| compound | functional | remark | effective gate work function φm,eff [eV] |
|---|---|---|---|
| RhTi/a-ZrO2 interface, with 7 interfacial O atoms per nm² | ML-r2SCAN | a learned potential made the glass; this method failed a lab check | 4.1 |
| crystalline W3Mg on amorphous HfO2 | ML-r2SCAN | a learned potential made the glass; this method failed a lab check | 3.8 |
| Pt3Ag/a-HfSiO4 interface, with 7 interfacial O atoms per nm² | ML-r2SCAN | a learned potential made the glass; this method failed a lab check | 6.3 |
| Zr3Hf/a-ZrO2 interface | ML-r2SCAN | a learned potential made the glass; this method failed a lab check | 3.7 |
| crystalline Ti3ZrN4/a-HfSiO4 interface | ML-r2SCAN | a learned potential made the glass; this method failed a lab check | 3.8 |
| Rh3Ta/a-HfO2 interface | ML-r2SCAN | a learned potential made the glass; this method failed a lab check | 4.4 |
| ZrLu/a-Al2O3 interface | ML-r2SCAN | a learned potential made the glass; this method failed a lab check | 3.5 |
| largely disordered Tl3Zr/a-ZrO2 interface, with 4.5 interfacial O atoms per nm² | ML-r2SCAN | a learned potential made the glass; this method failed a lab check | 4.0 |
| Cu3Ta/a-HfO2 interface | ML-r2SCAN | a learned potential made the glass; this method failed a lab check | 3.9 |
| Mo3In on amorphous ZrO2 | ML-r2SCAN | a learned potential made the glass; this method failed a lab check | 4.1 |
| crystalline Zr3TiN4 on amorphous Al2O3 | ML-r2SCAN | a learned potential made the glass; this method failed a lab check | 3.1 |
| crystalline Ag3Pt/a-HfO2 interface | ML-r2SCAN | a learned potential made the glass; this method failed a lab check | 4.7 |
| Zn3Sn/a-ZrO2 interface | ML-r2SCAN | a learned potential made the glass; this method failed a lab check | 4.0 |
| crystalline IrTaN2 on amorphous ZrO2 | ML-r2SCAN | a learned potential made the glass; this method failed a lab check | 4.4 |
| largely disordered LaGa on amorphous HfO2 | ML-r2SCAN | a learned potential made the glass; this method failed a lab check | 3.3 |
| Pd3Tc/a-Al2O3 interface | ML-r2SCAN | a learned potential made the glass; this method failed a lab check | 4.8 |
| Ba3Ti/a-ZrO2 interface | ML-r2SCAN | a learned potential made the glass; this method failed a lab check | 3.5 |
| AgSi/a-Al2O3 interface | ML-r2SCAN | a learned potential made the glass; this method failed a lab check | 4.1 |
| crystalline Mo3HfC4/a-SiO2 interface | ML-r2SCAN | a learned potential made the glass; this method failed a lab check | 4.1 |
| YZr/a-Al2O3 interface | ML-r2SCAN | a learned potential made the glass; this method failed a lab check | 3.4 |
| InLa/a-HfO2 interface, with 2 interfacial O atoms per nm² | ML-r2SCAN | a learned potential made the glass; this method failed a lab check | 3.4 |
| Fe3Zr on amorphous HfSiO4 with 4.5 O/nm² between them | ML-r2SCAN | a learned potential made the glass; this method failed a lab check | 4.2 |
| Ni3Pt on amorphous Al2O3 | ML-r2SCAN | a learned potential made the glass; this method failed a lab check | 4.7 |
| crystalline OsPd/a-HfO2 interface | ML-r2SCAN | a learned potential made the glass; this method failed a lab check | 4.8 |
| largely disordered LaW/a-ZrO2 interface, with 4.5 interfacial O atoms per nm² | ML-r2SCAN | a learned potential made the glass; this method failed a lab check | 3.4 |
| crystalline Rh3Ru/a-HfO2 interface, with 2 interfacial O atoms per nm² | ML-r2SCAN | a learned potential made the glass; this method failed a lab check | 5.0 |
| crystalline MoNb/a-HfO2 interface, with 4.5 interfacial O atoms per nm² | ML-r2SCAN | a learned potential made the glass; this method failed a lab check | 4.1 |
| MnMo/a-Al2O3 interface | ML-r2SCAN | a learned potential made the glass; this method failed a lab check | 4.0 |
| crystalline TaZrC2/a-Al2O3 interface, with 2 interfacial O atoms per nm² | ML-r2SCAN | a learned potential made the glass; this method failed a lab check | 5.3 |
| crystalline Au3Ta/a-HfO2 interface, with 4.5 interfacial O atoms per nm² | ML-r2SCAN | a learned potential made the glass; this method failed a lab check | 5.0 |
| CdGa/a-Al2O3 interface, with 7 interfacial O atoms per nm² | ML-r2SCAN | a learned potential made the glass; this method failed a lab check | 5.0 |
| largely disordered AgAl/a-HfO2 interface | ML-r2SCAN | a learned potential made the glass; this method failed a lab check | 3.5 |